A fitted model's guesses for known or invented materials (not calculations)

ML-r2SCAN run on Nb3Cd2B3O14 (C2/m, monoclinic), temperature: 300 K finished: phonon thermal conductivity of the isotopically pure crystal = 4.2 W m-1 K-1
ML-PBEsol run on Co6HfNb2(010) surface (Amm2, orthorhombic) finished: surface energy σ = 2.73 J/m^2